These calculated values have been blurred a little, so none is exact

- diamond cubic Si (Fd-3m), Al_Si-Au_Si pair: approximate HSE06 transition level below conduction band (0/-1) 1.05 eV
- bixbyite Y2O3, single Y vacancy in the first coordination shell of the Si-on-Y substitution: approximate HSE06 (remark: Si_Y–v_Y(+2) can rearrange into a lower defect; the host may rearrange around Si_Y–v_Y(+2); a lower state of Si_Y–v_Y(+2) may be missing; the host may rearrange around Si_Y–v_Y(+1)) +2/+1 transition level relative to the CBM (downward) 4.61 eV
- β-Ga2O3 (C2/m), first-neighbour pair formed by the Al_Ga substitutional defect and the N_O substitutional defect: approximate HSE06 +1/0 thermodynamic level below the CBM 2.88 eV
- monoclinic ZrO2, Cl on the O site: approximate HSE06 depth of the +1/0 level below the CBM -0.13 eV
- monoclinic HfO2, Si_Hf-Ta_Hf pair: approximate HSE06 CBM-referenced depth of ε(0/-1) 0.9 eV
- wurtzite AlN, Ge_Al-O_N complex: approximate HSE06 ε(0/-2) measured down from the conduction band edge 0.5 eV
- ZrSiO4 (I41/amd), nearest-neighbor pair of a hydrogen atom at an interstitial site and yttrium substituting for zirconium: approximate HSE06 transition level below conduction band (0/-2) 1.18 eV